amorphous As16Si13Te71 | ML-r2SCAN+rVV10 (remark: a learned potential made the glass) | modulus of elasticity in tension 18.0 GPa
Bi(01-12)/monolayer Bi2Te3 | ML-r2SCAN+rVV10 with HSE06 band edges (remark: this method failed a lab check) | n-SBH -0.65 eV
amorphous SiO2-B2O3-Y2O3 (14.6 mol% B2O3 and 12 mol% Y2O3, balance SiO2) | ML-r2SCAN+rVV10 (remark: a learned potential made the glass) | density (d) 2.81 g/cc
ThRh3(100)/SiO2(100) [P4_2/mnm] stack | ML-r2SCAN+rVV10 with HSE06 band edges (remark: this method failed a lab check) | n-SBH 2.99 eV
amorphous Se42Sb35Sn23 | ML-r2SCAN+rVV10 (remark: a learned potential made the glass) | E_form -0.16 eV per atom
amorphous Al60Ta29La11 oxide | ML-r2SCAN+rVV10 (remark: a learned potential made the glass) | modulus of elasticity in tension 119 GPa
Mo(110)/Sr3SiO5(101) stack | ML-r2SCAN+rVV10 (remark: this method failed a lab check) | separation work 1.59 J m⁻²
LiMnO4(20-1) surface (C2/m), from the bulk band edges | ML-r2SCAN meta-GGA | E_vac − E_VBM 8.19 eV
LaCu2 on β-Ga2O3(010) | ML-r2SCAN with HSE06 band edges (remark: this method failed a lab check) | n-SBH 0.16 eV
monolayer α-In2Se3 (tetrahedral In down) on Ta2Se | ML-r2SCAN+rVV10 | unrelaxed work of adhesion 0.31 J m⁻²
CaPdBi (F-43m), Ca(i) diffusion, path: the easiest | ML-r2SCAN on a learned potential's paths | E_m 0.66 eV
MnCuHg2Pd2 (P4/mmm) | ML-r2SCAN meta-GGA | bulk modulus K 117 GPa
Cu3Au(100)/GaP(110) stack, fit 2 | ML-r2SCAN+rVV10 with HSE06 band edges (remark: this method failed a lab check) | n-SBH 1.31 eV
LaScI6O18 (P2_1/c) | ML-r2SCAN meta-GGA | m_e* 2.9 m_e
2L-Nb3RhSe8 | ML-r2SCAN+rVV10 (remark: this method failed a lab check) | interfacial work of separation 0.356 J m⁻²
AlSbO4 (I4_1md), temperature: 300 | ML-r2SCAN meta-GGA | mean κ_lat at 300 K with no phonon–isotope scattering (r2SCAN phonon BTE) 31.4 W/m·K
Na2MgSiS4(110) surface (I-42m) | ML-r2SCAN+rVV10 | E_vac − E_VBM 4.42 eV
amorphous Nb2O5-TiO2-ZrO2 (35.1 mol% Nb2O5 and 13.5 mol% ZrO2, balance TiO2) | ML-r2SCAN+rVV10 (remark: a learned potential made the glass) | E_form -3.08 eV per atom
Sr6La6PuO17 (Pnma), (100) surface | ML-r2SCAN+U | E_vac − E_VBM 3.63 eV
ZnSe0.9375S0.0625–Ga0.5Al0.5As heterointerface grown on GaAs(110) | ML-HSE06 + spin-orbit coupling (remark: this method failed a lab check) | conduction-band edge of Al0.5Ga0.5As above that of ZnS0.0625Se0.9375 0.39 eV
C16H15AgN4O3S (P-1) | ML-r2SCAN+rVV10 | m_h 9.2 m_e
Nb3Al on amorphous HfO2 | ML-r2SCAN meta-GGA (remark: a learned potential made the glass; this method failed a lab check) | eWF 3.70 eV
Ag2TlAlTe4 (I-4), B substituting for Al (BAl) | ML-r2SCAN+rVV10 with HSE06 band edges (remark: further charges may be stable) | trap level E_t − E_v (0/1−) 1.09 eV
Y16Se21O3 (P-1) | ML-r2SCAN meta-GGA | clamped-ion permittivity ε_∞ computed with the r2SCAN functional 6.64